{"formula": "K₃NaGe₂O₈", "sg": "P3̄m1, #164", "xc": "ML-r2SCAN shifted to the HSE06 gap", "refractive index at 589 nm (across c)": 1.6}